Values estimated by a neural network for materials that may not exist (not first-principles results).

[ML-r²SCAN+rVV10 with HSE06 band edges] NiAl(110)/NaF(001) (rock salt type) interface: n-type SBH = 3.3 eV